crystal & space group & functional & crystal density [g/cm^3] \\
\hline
trigonal La₆TiSn₂Te₅ & P3̄m1, trigonal & ML-DFT (r2SCAN) & 6.16 \\
triclinic Rb₃InO₃ & P1̄, triclinic & ML-hybrid DFT (HSE06) & 4.37 \\